Sr4BiSbO [Cmcm] | ML-r²SCAN+rVV10 | electron density-of-states effective mass: 0.31 m₀
SrCuF4 [I4_1/a] | ML-r²SCAN | electron density-of-states effective mass: 29 m₀
Sr5As2P6 [C2/m] | ML-r²SCAN+rVV10 | electron density-of-states effective mass: 1.15 m₀
Na4Y3NpS8 [R-3m] | ML-r²SCAN | electron density-of-states effective mass: 0.75 m₀
NaPd(BF4)2 [C2/m] | ML-r²SCAN | electron density-of-states effective mass: 21.5 m₀
Rb4Zr2FeTe7 [C2] | ML-r²SCAN+rVV10 | electron density-of-states effective mass: 4.0 m₀
SbSe6BrF6 [P2/c] | ML-r²SCAN+rVV10 | electron density-of-states effective mass: 2.27 m₀
C9H14I5Cu2N [P3221] | ML-r²SCAN+rVV10 | electron density-of-states effective mass: 4.2 m₀